Task: estimate the ML-HSE06 on a learned potential's paths result for vacancy-mediated nitrogen self-diffusion in GaN [Fm-3m] (ion charge: 2, path: the easiest).
Answer: diffusion barrier 2.0 eV

Q: What does ML-r2SCAN on a learned potential's paths give for Na_i diffusion in Ba2Na2NiO2Se2 [I4/mmm] (ion charge: 1, path: the easiest)?
A: The diffusion barrier is 0.2 eV.

Q: What does ML-HSE06 on a learned potential's paths give for Cs_i diffusion in CsLa4Al2GaP8 [Pnma] (ion charge: 2, path: the easiest)?
A: The diffusion barrier is 0.5 eV.

Task: estimate the ML-r2SCAN on a learned potential's paths result for Sn_i diffusion in InSn [P4/mmm] (path: the easiest).
Answer: diffusion barrier 0.0 eV

Q: What does ML-r2SCAN+rVV10 on a learned potential's paths give for vacancy-mediated silver self-diffusion in Ag2CdSnSe4 [Pmn2_1] (path: the easiest)?
A: The diffusion barrier is 0.6 eV.

Task: estimate the ML-HSE06 on a learned potential's paths result for Te_i diffusion in MgCdTe2 [Pmc2_1] (path: the easiest).
Answer: diffusion barrier 0.3 eV

Task: estimate the ML-r2SCAN on a learned potential's paths result for vacancy-mediated gallium self-diffusion in Ga2S3 [Pbcn] (ion charge: 3, path: the easiest).
Answer: diffusion barrier 0.9 eV

Q: What does ML-r2SCAN on a learned potential's paths give for vacancy-mediated oxygen self-diffusion in NdYO3 [Pnma] (ion charge: -2, path: the easiest)?
A: The diffusion barrier is 0.4 eV.